Surrogate-model predictions

* bixbyite In2O3 (space group Ia-3), S on O's site next to Si on In's site: ML-HSE06 (remark: shallow levels aren't counted) E(+3/+1) − E_VBM 1.5 eV
* zinc-blende InP, P at an In site paired with a Re_In substitution: ML-HSE06 (remark: shallow levels aren't counted) (+1/0) level measured from the valence band maximum 1.04 eV
* β-Ga2O3, Li on the Ga sublattice directly beside the Mo-on-Ga substitution: ML-HSE06 (remark: shallow levels aren't counted) E(+2/+1) − E_VBM 0.79 eV
* zinc-blende AlAs, P-on-Al substitution directly beside the Cd_Al substitutional defect: ML-estimated HSE06 (remark: shallow levels aren't counted) energy of the 0/-1 transition above the valence band top 1.56 eV
* anatase TiO2 (space group I41/amd), C on the O sublattice and Sr at a site normally held by Ti on neighbouring sites: ML-predicted HSE06 (remark: shallow levels aren't counted) thermodynamic charge transition level (+2/0) from the valence band 3.27 eV
* HfSiO4 (space group I41/amd), Ta_Si-Y_Hf complex: ML-predicted HSE06 (remark: shallow levels aren't counted) ε(-1/-2) − E_V 6.19 eV
* α-quartz SiO2, interstitial Cu and the K_i defect side by side: ML-estimated HSE06 (remark: shallow levels aren't counted) E(+2/0) − E_VBM 4.43 eV
* wurtzite AlN, nearest-neighbor pair of lanthanum in place of one aluminum atom and carbon substituting for nitrogen: ML-estimated HSE06 (remark: shallow levels aren't counted) location of ε(+5/+4) above the valence band edge 0.12 eV